c-BN (001) with a PdSn3 overlayer was studied in ML-r2SCAN with HSE06 band edges (remark: this method failed a lab check), where its n-type barrier height equals 3.3 eV. Na2Co2Zr3O10·2H2O (Fdd2) was studied in ML-DFT (r2SCAN) (remark: without LO-TO splitting), where its maximum zone-center phonon frequency (no LO-TO splitting) equals 3695 cm^-1. Within ML-DFT (PBEsol), the (111) Hf5TaOs4 surface (P4/mmm) is found to have a work function of 4.1 eV. YTi6O12 (Cm) was studied in ML-r2SCAN+U, where its electron effective mass equals 6 m_0. Within ML-DFT (r2SCAN), the (110) Au2AgGa surface (P4/mmm) is found to have a work function of 4.7 eV. Y6Sc4Al3Ga3O24 (Cm) was studied in ML-DFT (r2SCAN), where its estimated band-gap energy equals 4.4 eV. Within ML-DFT (r2SCAN), Ca4Y4P3S4 (Cmmm) is found to have a formation enthalpy of -2.1 eV atom⁻¹. Within ML-DFT (r2SCAN), RbY3Zr2O9 (P21/m) is found to have an electron effective mass of 1.2 m_0. Zn0.375Cd0.625Se/Hg0.125Cd0.875Se on InP(001) was studied in ML-HSE06 + SOC (remark: this method failed a lab check), where its ΔEv (first layer relative to the second layer) equals -0.2 eV. the (001) La2Ni3AuSb4 surface (P-4m2) was studied in ML-DFT (r2SCAN), where its work function equals 4.3 eV. Within ML-DFT (r2SCAN), Zr2U2GaC2 (I4/mmm) is found to have an intrinsic resistivity at 300 K of 71 uOhm cm. K2Zn3SnP4 (Cm) was studied in ML-HSE06 with spin-orbit coupling, where its estimated band-gap energy equals 0.6 eV.